Crystal	Symmetry	Case	Theory	Remark	Result
rhombohedral Y₂H₄Se	R3̄m	Si substituting for H	ML-r2SCAN+rVV10 with HSE06 band edges	further charges may be stable	transition level ε(0/+) measured from the VBM 1.08 eV
Sb (0001)/Sr-terminated SrHfO₃ (101) (orthorhombic perovskite structure) interface	-	-	ML-r2SCAN+rVV10	this method failed a lab check	interface separation energy 0.37 J/m^2
largely disordered Pb₃Ru electrode on HfO₂	-	-	ML-r2SCAN	a learned potential made the glass	unrelaxed work of separation 0.31 J/m^2
junction between PbSnO₃ and BaTiO₃, pseudomorphic on PrScO₃(001)	-	-	an ML model of a dielectric-dependent hybrid + SOC	this method failed a lab check	valence band offset ΔEv (positive if lower in BaTiO₃) 0.25 eV
HfPd electrode on ZrO₂, interfacial oxygen 4.5 nm⁻²	-	-	ML-r2SCAN	a learned potential made the glass	unrelaxed work of separation 4.37 J/m^2
Nb(110) on B-ended AlB2(10−14) (aluminium diboride structure)	-	-	ML-r2SCAN+rVV10	this method failed a lab check	interface separation energy 4.16 J/m^2
Y3RuZn	Fmmm	(111) surface	ML-r2SCAN	-	electron work function 2.95 eV
amorphous B41Hf32Si27 oxynitride with 25% N	-	-	ML-r2SCAN	a learned potential made the glass	dielectric constant κ (static) 8.9
(100)-oriented orthorhombic CsLiSe surface	Cmcm	-	ML-r2SCAN+rVV10	-	valence band maximum below the vacuum level 3.43 eV
Fm-3m ScS(100) on Fdd2 Ba3P4(010)	-	-	ML-r2SCAN+rVV10	this method failed a lab check	work of separation per unit area 0.62 J/m^2
monoclinic Cs₂B₄H₁₃	P2₁/c	Sb substituting for H	ML-r2SCAN with HSE06 band edges	further charges may be stable	transition level ε(0/+) measured from the VBM 2.19 eV
rhombohedral RbCeS₂	R3̄m	evaluated at temperature T = 300 K	ML-r2SCAN+rVV10	-	isotopically pure lattice thermal conductivity 4.2 W m-1 K-1
triclinic Ge₄Li₆MgS₁₀	P1̄	-	ML-r2SCAN	-	effective mass of a hole (m*h) 1.66 m0
Ba2Sc2Te5	Cmc21	Te and Ba on each other's sites, charge: 0	ML-r2SCAN+rVV10	-	defect formation energy E_form of a closely spaced antisite pair 3.60 eV
tetragonal GeS₂	P4₂/nmc	Al substituting for Ge	ML-r2SCAN+rVV10 with HSE06 band edges	further charges may be stable	transition level ε(-/0) measured from the VBM 0.71 eV
triclinic Ga₆Cu₈W₃O₂₇	P1	-	ML-r2SCAN+U	-	shear modulus G 73 GPa
Mg14TiVO16	Pmmm	-	ML-r2SCAN+U	-	shear modulus G 128 GPa
Cu (111)/LaOBr (001) (matlockite structure) interface	-	-	ML-r2SCAN+rVV10	this method failed a lab check	interface separation energy 0.39 J/m^2
rhombohedral BiSiSe₃	R3̄	-	ML-r2SCAN+rVV10	-	formation enthalpy -0.45 eV atom⁻¹
tinaksite (K₂NaCa₂TiSi₇O₁₉(OH))	-	K vacancy migration, ion charge: -1, path: the easiest	ML-HSE06 on a learned potential's paths	-	migration barrier 1.13 eV
triclinic Na₂CdWO₆	P1	-	ML-r2SCAN+U	-	shear modulus G 30.2 GPa
cubic SiGe (110) deposited on ZnTm₂S₄ (100) (I4̄)	-	-	ML-r2SCAN+rVV10 with HSE06 band edges	4f levels left out	valence band offset ΔEv (positive if lower in ZnTm₂S₄) 1.93 eV
amorphous Ge43Si10Te30Se17	-	-	ML-r2SCAN+rVV10	a learned potential made the glass	ρ 4.93 g/cm³
amorphous SiO₂/HfO₂ stack with an oxide layer whose cations are 50% lutetium and 50% samarium	-	-	ML-r2SCAN	a learned potential made the glass; this method failed a lab check; the HfO2 is largely crystalline	ΔVt -0.369 V